Values estimated by a neural network for materials that may not exist (not first-principles results):

Calculations on crystalline Zr₃Tl on an amorphous ZrO₂ substrate, with 2 interfacial O atoms per nm² with ML-r²SCAN (remark: a learned potential made the glass) yield a unrelaxed work of separation of 4.04 J/m². With ML-r²SCAN, we obtain for Zr3Mo on amorphous ZrO2 (remark: a learned potential made the glass) a unrelaxed work of separation of 3.97 J/m². With ML-r²SCAN, we obtain for largely disordered PbRh on an amorphous HfO₂ substrate, with 7 interfacial O atoms per nm² (remark: a learned potential made the glass) a unrelaxed work of separation of 2.54 J/m². Calculations on AuTa on an amorphous SiO₂ substrate with ML-r²SCAN (remark: a learned potential made the glass) yield a unrelaxed work of separation of 0.33 J/m².